Estimated by a model fitted to DFT

Task: estimate the ML-HSE06 result for Cu on Si's site next to Cu on Si's site in hafnon, HfSiO4 (remark: shallow levels aren't counted).
Answer: ε(-4/-5) above the valence band maximum 4.52 eV

Q: What does estimated HSE06 give for Fe replacing an In atom paired with a H interstitial in bixbyite In2O3 (Ia-3) (remark: shallow levels aren't counted)?
A: The position of the +1/0 level above the VBM is 1.8 eV.

Q: What does ML-HSE06 give for the Mo_Ga-Re_Ga pair in wurtzite GaN (remark: shallow levels aren't counted)?
A: The +1/0 ionization level above the VBM is 2.51 eV.

Task: estimate the ML-HSE06 result for a P_Hf substitution next to interstitial oxygen in monoclinic HfO2 (remark: shallow levels aren't counted).
Answer: ε(+3/+2) − E_V 0.71 eV